Surrogate-model predictions

{"formula": "tetragonal BaTiO3(100) with a CaZrO3(001) overlayer", "xc": "ML-predicted r2SCAN+rVV10", "ideal work of separation [J/m²]": 1.6}
{"formula": "Pa(101) with an Y3Ge5(001) overlayer", "xc": "ML-predicted r2SCAN+rVV10", "ideal work of separation [J/m²]": 2.8}
{"formula": "YMg(100) with a Nb5N6(10-10) overlayer", "xc": "ML-predicted r2SCAN+rVV10", "ideal work of separation [J/m²]": 4.4}
{"formula": "Cmce CoGe2(110) on Cmcm BaPdS2(110)", "xc": "ML-predicted r2SCAN+rVV10", "remark": "this method failed a lab check: work of separation", "ideal work of separation [J/m²]": 1.3}
{"formula": "LiTl(111) with a Nb3Te(111) overlayer", "xc": "ML-predicted r2SCAN+rVV10", "ideal work of separation [J/m²]": 2.1}
{"formula": "Bi(01-12) with an YPt2(111) overlayer", "xc": "ML-predicted r2SCAN+rVV10", "ideal work of separation [J/m²]": 2.1}
{"formula": "P-31m Ta2N(11-2-1) on Fm-3m Ir(111)", "xc": "ML-predicted r2SCAN+rVV10", "ideal work of separation [J/m²]": 5.3}
{"formula": "Pd5B2(100) with a Ti5Te4(110) overlayer", "xc": "ML-predicted r2SCAN+rVV10", "ideal work of separation [J/m²]": 1.8}
{"formula": "CoGa3(111) with a Mo2N(100) overlayer", "xc": "ML-predicted r2SCAN+rVV10", "ideal work of separation [J/m²]": 2.8}
{"formula": "Pm-3m Ti3InN(111) on Fm-3m Th(111)", "xc": "ML-predicted r2SCAN+rVV10", "ideal work of separation [J/m²]": 2.8}
{"formula": "YCo5(0001) with an Ag(100) overlayer", "xc": "ML-predicted r2SCAN+rVV10", "ideal work of separation [J/m²]": 2.7}
{"formula": "Pm-3m TiIr3(110) on R-3m NaInS2(10-14)", "xc": "ML-predicted r2SCAN+rVV10", "remark": "this method failed a lab check: work of separation", "ideal work of separation [J/m²]": 2.1}
{"formula": "Pd(001)/Nb-terminated 211 MAX-structured Nb2AlC(0001) interface", "xc": "ML-predicted r2SCAN+rVV10", "remark": "this method has passed no lab check, and failed one on pairs that react", "ideal work of separation [J/m²]": 5.7}
{"formula": "TiO2(101) (P42/mnm) with a SnO2(101) overlayer", "xc": "ML-predicted r2SCAN+rVV10", "ideal work of separation [J/m²]": 3.2}
{"formula": "CdZnTe2(112) [zincblende (110)] with a Tm(0001) overlayer", "xc": "ML-predicted r2SCAN+rVV10", "remark": "this method failed a lab check: work of separation", "ideal work of separation [J/m²]": 1.9}
{"formula": "Pbcn Mo2C(010) on P-3m1 CaMg2Sb2(0001)", "xc": "ML-predicted r2SCAN+rVV10", "remark": "this method failed a lab check: work of separation", "ideal work of separation [J/m²]": 2.1}
{"formula": "NdRhO3(100) with a Sr2B2O5(001) overlayer", "xc": "ML-predicted r2SCAN+rVV10", "ideal work of separation [J/m²]": 1.5}
{"formula": "Ho(10-10) with a Co2Si(100) overlayer", "xc": "ML-predicted r2SCAN+rVV10", "ideal work of separation [J/m²]": 4.3}
{"formula": "CoPt(101) with a δ-NbN(100) overlayer", "xc": "ML-predicted r2SCAN+rVV10", "ideal work of separation [J/m²]": 2.8}
{"formula": "P4/mmm CuAu(001) on Fm-3m KCl(100)", "xc": "ML-predicted r2SCAN+rVV10", "remark": "this method failed a lab check: work of separation", "ideal work of separation [J/m²]": 0.6}
{"formula": "Sc(0001)/Mn5Si3-structured Ti5Si3(10−10) interface", "xc": "ML-predicted r2SCAN+rVV10", "remark": "this method has passed no lab check, and failed one on pairs that react", "ideal work of separation [J/m²]": 3.3}
{"formula": "LaGaO3(110) with an YPt2(111) overlayer", "xc": "ML-predicted r2SCAN+rVV10", "remark": "this method failed a lab check: work of separation", "ideal work of separation [J/m²]": 2.1}
{"formula": "Bi(01-12) with a CuSe2(010) overlayer", "xc": "ML-predicted r2SCAN+rVV10", "ideal work of separation [J/m²]": 0.4}
{"formula": "V6C5(0001) with a tetragonal MoO2(101) overlayer", "xc": "ML-predicted r2SCAN+rVV10", "ideal work of separation [J/m²]": 3.3}
{"formula": "β-W(110) with an In(101) overlayer", "xc": "ML-predicted r2SCAN+rVV10", "ideal work of separation [J/m²]": 3.2}
{"formula": "Bi2SiO5(100) with a Zr3Te(110) overlayer", "xc": "ML-predicted r2SCAN+rVV10", "remark": "this method failed a lab check: work of separation", "ideal work of separation [J/m²]": 5}
{"formula": "Ni(001)/lithiophosphate-structured Li3PO4(110) interface", "xc": "ML-predicted r2SCAN+rVV10", "remark": "this method failed a lab check: a work of adhesion's change between two substrates", "ideal work of separation [J/m²]": 0.7}
{"formula": "Fm-3m DyH2(111) on P63/mmc Os(0001)", "xc": "ML-predicted r2SCAN+rVV10", "ideal work of separation [J/m²]": 3.3}